Properties predicted by machine learning (not simulated directly):

ML-r2SCAN meta-GGA predicts that MgSi8C8 (P-6m2) has a m$_e$* of 0.41 mₑ.

ML-r²SCAN+rVV10 predicts that BaHfSe$_2$S (P4/mmm) has a m$_e$* of 0.239 mₑ.

ML-r²SCAN+rVV10 predicts that MnSc$_2$O$_4$ (Imma) has a m$_e$* of 1.25 mₑ.

ML-r2SCAN meta-GGA gives LiClO4 (P21/c) a m$_e$* of 0.73 mₑ.

ML-r2SCAN meta-GGA predicts that Ba2InNbO6 (Fm-3m) has a m$_e$* of 3.1 mₑ.

ML-r2SCAN meta-GGA predicts that Tl2Sr2TiNb2O10 (Fmm2) has a m$_e$* of 0.85 mₑ.

ML-r²SCAN+U predicts that Ta2Cr12MoO24 (Pccm) has a m$_e$* of 4.5 mₑ.

ML-r²SCAN+rVV10 predicts that BeIn$_2$GeN$_4$ (I$\bar{4}$) has a m$_e$* of 0.175 mₑ.

ML-r²SCAN+rVV10 predicts that K2BaHgSb2 (Pmc21) has a m$_e$* of 0.124 mₑ.

ML-r²SCAN+rVV10 gives Cs$_2$YScTe$_4$ (Ibam) a m$_e$* of 0.80 mₑ.

ML-r²SCAN+U predicts that Sm$_2$Gd$_2$Cu$_2$TiO$_{10}$ (P2$_1$/c) has a m$_e$* of 2.26 mₑ.

ML-r2SCAN meta-GGA gives Y$_5$ZrNb$_3$Ga$_2$O$_{20}$ (P$\bar{1}$) a m$_e$* of 2.9 mₑ.

ML-r²SCAN+rVV10 predicts that K$_4$HFCl$_2$ (P2/m) has a m$_e$* of 0.93 mₑ.

ML-r²SCAN+U predicts that YCr2CoAg2F13 (C2/m) has a m$_e$* of 5.4 mₑ.

ML-r²SCAN+U gives RbK2Ni2F7 (I4/mmm) a m$_e$* of 5.2 mₑ.

ML-r2SCAN meta-GGA gives LiBF$_4$ (P3$_1$21) a m$_e$* of 0.74 mₑ.

ML-r²SCAN+U gives Ba$_3$Mo$_2$O$_8$ (C2) a m$_e$* of 6.1 mₑ.

ML-r2SCAN meta-GGA predicts that MgMn$_4$As$_4$O$_{15}$ (P$\bar{1}$) has a m$_e$* of 0.45 mₑ.

ML-r2SCAN meta-GGA gives Sr$_4$Sb$_6$O$_{13}$ (Amm2) a m$_e$* of 0.86 mₑ.

ML-r2SCAN meta-GGA gives SmBi$_2$O$_4$Br (P4/mmm) a m$_e$* of 0.270 mₑ.

ML-r²SCAN+rVV10 gives RuMo$_2$Se$_4$ (P$\bar{1}$) a m$_e$* of 0.94 mₑ.

ML-r²SCAN+U gives KNaUTiI10 (C2) a m$_e$* of 13.7 mₑ.

ML-r2SCAN meta-GGA predicts that Sn$_7$WO$_{16}$ (C2/c) has a m$_e$* of 0.257 mₑ.

ML-r²SCAN+rVV10 predicts that Sr4Sn2S9 (Pbam) has a m$_e$* of 0.68 mₑ.

ML-r2SCAN meta-GGA gives Pa$_{10}$Zn$_3$Hg$_2$O$_{30}$ (P$\bar{3}$1m) a m$_e$* of 3.3 mₑ.

ML-r²SCAN+U predicts that Cd$_2$CoO$_5$ (P1) has a m$_e$* of 6.0 mₑ.

ML-r2SCAN meta-GGA gives V3Si2O8 (Pc) a m$_e$* of 15.7 mₑ.

ML-r²SCAN+U gives SrMn$_{30}$CoO$_{32}$ (P4/mmm) a m$_e$* of 0.47 mₑ.

ML-r²SCAN+U gives NaTiSi$_2$O$_6$ (P$\bar{1}$) a m$_e$* of 14.9 mₑ.

ML-r2SCAN meta-GGA gives KNaHfF$_6$ (P$\bar{3}$1c) a m$_e$* of 0.63 mₑ.

ML-r²SCAN, without spin-orbit coupling, over all directions gives InLiGa2O4 (P-6m2) a m$_e$* of 0.35 mₑ.

ML-HSE06 with spin-orbit coupling where it matters, over all directions predicts that Na$_{12}$Sr$_5$Ir$_5$O$_{24}$ (P321) has a m$_e$* of 12.5 mₑ.